Approximate values from a learned model for real and hypothetical materials (not calculations).

With ML-RPBE, we obtain for NbW(010) (Cmmm) an adsorption energy of atomic nitrogen at the GGA-RPBE level of -1.94 eV.